V2Pd8Sn (space group C2/m) / ML-r2SCAN / modulus of rigidity (G) 57 GPa
BaAl$_2$TcGe$_2$ (space group Cm) / ML-r2SCAN / modulus of rigidity (G) 39.0 GPa
ZrTi$_3$Cu$_4$ (space group Pna2$_1$) / ML-r2SCAN / modulus of rigidity (G) 44.0 GPa
RuCuZn$_4$ (space group Amm2) / ML-r2SCAN / modulus of rigidity (G) 52 GPa
WMoBC (space group Cmcm) / ML-r2SCAN / modulus of rigidity (G) 214 GPa
SrZnMg$_{30}$O$_{32}$ (space group P4/mmm) / ML-r2SCAN+U / modulus of rigidity (G) 126 GPa
MgTa2O6 (space group Pm-3) / ML-r2SCAN / modulus of rigidity (G) 105 GPa
RhSeGa (space group Imma) / ML-r2SCAN / modulus of rigidity (G) 42.8 GPa
BaSr$_7$Co$_2$S$_{12}$ (space group P$\bar{4}$2m) / ML-r2SCAN+U / modulus of rigidity (G) 25.6 GPa
La3CoIr2Ga3 (space group P-62m) / ML-r2SCAN / modulus of rigidity (G) 31.2 GPa
CoTeS$_3$·H$_2$S (space group P2$_1$/c) / ML-r2SCAN+U+rVV10 / modulus of rigidity (G) 14.0 GPa
Ti3Nb2Cu4Hg6 (space group Pmm2) / ML-r2SCAN / modulus of rigidity (G) 37.3 GPa
Ti$_3$Ag$_2$InGa$_6$ (space group P4/mmm) / ML-r2SCAN+rVV10 / modulus of rigidity (G) 58 GPa
SrLa$_2$Mg$_4$TePd$_3$ (space group Cm) / ML-r2SCAN+rVV10 / modulus of rigidity (G) 22.1 GPa
AgHgPuO$_5$ (space group C2/c) / ML-r2SCAN / modulus of rigidity (G) 15.5 GPa
CdIn$_{11}$Te$_{16}$WO$_3$ (space group Cm) / ML-r2SCAN / modulus of rigidity (G) 11.0 GPa
Sr$_3$InAlGe$_2$ (space group Imm2) / ML-r2SCAN / modulus of rigidity (G) 30.7 GPa
Sr$_2$TeCS$_2$O$_9$ (space group R$\bar{3}$c) / ML-r2SCAN / modulus of rigidity (G) 17.2 GPa
SrY$_{15}$Si$_{16}$ (space group Cmm2) / ML-r2SCAN / modulus of rigidity (G) 62 GPa
InCr$_2$V$_2$Te$_8$ (space group Imm2) / ML-r2SCAN+rVV10 / modulus of rigidity (G) 22.7 GPa
Ti5FeSb4 (space group P4/mmm) / ML-r2SCAN / modulus of rigidity (G) 43.0 GPa
CsTi$_3$N$_4$ (space group P$\bar{6}$m2) / ML-r2SCAN / modulus of rigidity (G) 85 GPa
Ag$_6$AuGa (space group P4/mmm) / ML-r2SCAN / modulus of rigidity (G) 25.0 GPa
Nb$_2$VCo$_3$ (space group R$\bar{3}$m) / ML-r2SCAN / modulus of rigidity (G) 92 GPa
Mn3Pt (space group I4/mmm) / ML-r2SCAN / modulus of rigidity (G) 72 GPa
Fe2O(AsO4) (space group Pnma) / ML-r2SCAN+U / modulus of rigidity (G) 50 GPa
ScIn$_2$Bi$_9$S$_{18}$ (space group P2$_1$/m) / ML-r2SCAN+rVV10 / modulus of rigidity (G) 20.1 GPa
Ag$_2$PbSe$_3$ (space group Cmc2$_1$) / ML-r2SCAN+rVV10 / modulus of rigidity (G) 8.2 GPa
HfNi$_2$GeC$_2$ (space group P6$_3$22) / ML-r2SCAN / modulus of rigidity (G) 87 GPa
AgGa$_4$N$_3$ (space group P6$_3$/mmc) / ML-r2SCAN / modulus of rigidity (G) 66 GPa
Nb$_4$As$_3$ (space group Cmc2$_1$) / ML-r2SCAN / modulus of rigidity (G) 84 GPa
CsK$_2$YTa$_2$O$_8$ (space group P$\bar{3}$m1) / ML-r2SCAN / modulus of rigidity (G) 25.9 GPa